Estimated by a model fitted to DFT

## monoclinic hafnia, N substitutional on O paired with a vacancy on the O sublattice
ML-DFT-HSE06 results
remark: shallow levels aren't counted
trap level E_t − E_v (6+/4+): 0.9 eV